Surrogate-model predictions

* β-Ga2O3, Fe on Ga's site next to interstitial C: estimated HSE06 binding energy (positive if they attract) (Fe_Ga(0) + C_i(+1) → Fe_Ga–C_i(+1)) 0.25 eV